Crystal, Symmetry, Theory, Remark, Result
(101̄1)-oriented Nb₄P₃N surface, R3m, ML-r2SCAN, -, surface energy 1.94 J/m²
bilayer NbI₂, -, ML-r²SCAN+rVV10, this method failed a lab check, separation energy per unit area 0.240 J/m²